Al₅LiS₈ (space group C2/m, no. 12)
functional: ML-r2SCAN meta-GGA
bulk modulus K: 74 GPa